amorphous Si69Ge31 oxide
functional: ML-r2SCAN+rVV10
remark: a learned potential made the glass
formation energy: -2.58 eV/atom

amorphous silicon boron niobium indium oxynitride (Si0.64B0.15Nb0.14In0.07O0.88N0.72)
functional: ML-r2SCAN+rVV10
remark: a learned potential made the glass
formation energy: -1.92 eV/atom

a-Ge0.41Se0.39As0.2
functional: ML-r2SCAN+rVV10
remark: a learned potential made the glass
formation energy: -0.06 eV/atom

a-B0.64P0.17Mo0.13Ni0.06
functional: ML-r²SCAN
remark: a learned potential made the glass
formation energy: 0.00 eV/atom

a-Ba0.87Bi0.13Ox
functional: ML-r2SCAN+rVV10
remark: a learned potential made the glass
formation energy: -2.55 eV/atom

a-Se0.35S0.35Ge0.3
functional: ML-r2SCAN+rVV10
remark: a learned potential made the glass
formation energy: -0.21 eV/atom

a-Sn0.49Se0.4Si0.11
functional: ML-r2SCAN+rVV10
remark: a learned potential made the glass
formation energy: -0.17 eV/atom

amorphous Ir0.41Ni0.32Al0.14P0.13 alloy
functional: ML-r²SCAN
remark: a learned potential made the glass
formation energy: -0.28 eV/atom

amorphous In50Sn26Ga24 oxide
functional: ML-r2SCAN+rVV10
remark: a learned potential made the glass
formation energy: -1.82 eV/atom

amorphous Fe0.51Ti0.33Ni0.16 alloy
functional: ML-r²SCAN
remark: a learned potential made the glass
formation energy: -0.05 eV/atom

a-Bi0.43Te0.37S0.2
functional: ML-r2SCAN+rVV10
remark: a learned potential made the glass
formation energy: -0.16 eV/atom

amorphous Se63Si21Sc16 oxide
functional: ML-r2SCAN+rVV10
remark: a learned potential made the glass
formation energy: -1.83 eV/atom

amorphous tantalum titanium oxynitride (Ta0.91Ti0.09O1.102N0.902)
functional: ML-r2SCAN+rVV10
remark: a learned potential made the glass
formation energy: -2.25 eV/atom

a-In0.42Te0.33Se0.25
functional: ML-r2SCAN+rVV10
remark: a learned potential made the glass
formation energy: -0.40 eV/atom

amorphous Ca40Al36B24 oxide
functional: ML-r2SCAN+rVV10
remark: a learned potential made the glass
formation energy: -3.14 eV/atom

a-Y0.47Ti0.3Ge0.23Ox
functional: ML-r2SCAN+rVV10
remark: a learned potential made the glass
formation energy: -3.23 eV/atom

a-Ta0.63Te0.2S0.17
functional: ML-r2SCAN+rVV10
remark: a learned potential made the glass
formation energy: -0.30 eV/atom

amorphous Zn63Ge37 oxide
functional: ML-r2SCAN+rVV10
remark: a learned potential made the glass
formation energy: -1.66 eV/atom

a-Sb0.6Te0.37S0.03
functional: ML-r2SCAN+rVV10
remark: a learned potential made the glass
formation energy: 0.05 eV/atom

a-Se0.57Te0.23Ge0.13As0.07
functional: ML-r2SCAN+rVV10
remark: a learned potential made the glass
formation energy: -0.04 eV/atom

amorphous Fe0.73Ta0.13P0.09Si0.05 alloy
functional: ML-r²SCAN
remark: a learned potential made the glass
formation energy: -0.04 eV/atom

amorphous Cu39Al27Y26Si8 oxide
functional: ML-r2SCAN+rVV10
remark: a learned potential made the glass
formation energy: -2.78 eV/atom

a-AlLaOx (Al:La = 64:36)
functional: ML-r2SCAN+rVV10
remark: a learned potential made the glass
formation energy: -3.45 eV/atom

a-La0.72Hf0.24Si0.04Ox
functional: ML-r2SCAN+rVV10
remark: a learned potential made the glass
formation energy: -3.71 eV/atom